Rough figures, taken from calculations and perturbed at random

approximate HSE06 run on HfZrO4 (space group Pc), lanthanum at a zirconium site paired with a strontium atom occupying a hafnium site, an ordered alloy (remark: the host may rearrange around La_Zr–Sr_Hf(+2); the host may rearrange around La_Zr–Sr_Hf(+1)) finished: transition level for +2/+1 relative to the VBM = 0.13 eV